Machine-learning estimates for real and hypothetical materials:

In₀.₇₅Ga₀.₂₅As₀.₉₃₇₅Sb₀.₀₆₂₅/AlP₀.₁₂₅As₀.₈₇₅ heterostructure on In₀.₇₅Ga₀.₂₅As₀.₉₃₇₅Sb₀.₀₆₂₅(001); ML-HSE06+SOC (remark: this method failed a lab check); VBM of In₀.₇₅Ga₀.₂₅As₀.₉₃₇₅Sb₀.₀₆₂₅ relative to AlAs₀.₈₇₅P₀.₁₂₅: 0.4 eV